Surrogate-model predictions

hexagonal La2O3 (P-3m1), Zr at a site normally held by La paired with a single Re atom replacing La at nearest-neighbour distance by ML-estimated HSE06 (remark: shallow levels aren't counted) => ε(0/-1) above the valence band maximum 4.49 eV